# Properties predicted by machine learning for materials that may not exist (not simulated directly)

With ML-DFT-r2SCAN, we obtain for VNbGa in I4mm a d ln M/d ln V of 7.31.